Approximate values from a learned model (not first-principles results)

When monoclinic Sr$_{2}$Ni$_{4}$SiSn$_{3}$ [P2] is calculated with ML-DFT-r2SCAN, the Fermi-level density of states g(E$_{F}$) in the presence of SOC is 0.56 per eV per atom.